According to ML-r2SCAN+rVV10, orthorhombic Br5FrTl4 in #71 has an estimated smallest direct gap of 2.91 eV. At the ML-HSE06 hybrid DFT level, monoclinic Sc2Se6SnTl2 in #12 shows an estimated smallest direct gap of 1.20 eV. According to ML-r2SCAN+rVV10, monoclinic Bi2Se4Sr in #12 has an estimated smallest direct gap of 1.40 eV. At the ML-r2SCAN meta-GGA level, AgSc6Hf2N9 in R-3m shows an estimated smallest direct gap of 1.15 eV. At the ML-HSE06 hybrid DFT level, C4H3BrN2 in P21/c shows an estimated smallest direct gap of 4.29 eV. According to ML-r2SCAN+U+rVV10, trigonal CoF6ScTl in #149 has an estimated smallest direct gap of 4.10 eV. According to ML-PBE0, triclinic Ag2BiCuHfO7Tl2 in #1 has an estimated smallest direct gap of 2.67 eV. At the ML-HSE06 hybrid DFT level, RbSO2N4 in C2/c shows an estimated smallest direct gap of 3.16 eV. According to ML-r2SCAN+rVV10, triclinic C12H8CdN2O3S2 in #2 has an estimated smallest direct gap of 2.78 eV. According to ML-HSE06 hybrid DFT, orthorhombic BaLaOS3 in #63 has an estimated smallest direct gap of 1.95 eV. At the ML-r2SCAN meta-GGA level, trigonal CuInMnO6 in #163 shows an estimated smallest direct gap of 0.52 eV. At the ML-HSE06 hybrid DFT level, monoclinic Li2Na4O9Os3 in #5 shows an estimated smallest direct gap of 1.81 eV. According to ML-r2SCAN meta-GGA, KSbTe2 in C2/c has an estimated smallest direct gap of 1.13 eV. According to ML-HSE06 hybrid DFT, CaAl2Ti2O8 in P-3 has an estimated smallest direct gap of 6.27 eV. At the ML-HSE06 hybrid DFT level, monoclinic Ni2S6Zr3 in #4 shows an estimated smallest direct gap of 0.80 eV. At the ML-HSE06 hybrid DFT level, cubic B3Ba4N6Na in #229 shows an estimated smallest direct gap of 3.53 eV. According to ML-PBE0, triclinic O16Si6SnW in #1 has an estimated smallest direct gap of 4.76 eV. According to ML-r2SCAN+U, triclinic Ac2Cd2MnMo3O12 in #1 has an estimated smallest direct gap of 1.32 eV. At the ML-GW (G₀W₀@r2SCAN) level, ScB3N4 in Cm shows an estimated smallest direct gap of 5.09 eV. According to ML-r2SCAN meta-GGA, K3CsScO4 in P3 has an estimated smallest direct gap of 1.05 eV. At the ML-HSE06 hybrid DFT level, Cs2TiO3 in Cmce shows an estimated smallest direct gap of 5.54 eV. According to ML-r2SCAN meta-GGA, CsMgGaCl6 in Imma has an estimated smallest direct gap of 4.03 eV. At the ML-HSE06 hybrid DFT level, orthorhombic AlCa2MnS5 in #36 shows an estimated smallest direct gap of 0.97 eV. At the ML-r2SCAN meta-GGA level, orthorhombic CeF6Na2 in #71 shows an estimated smallest direct gap of 2.98 eV.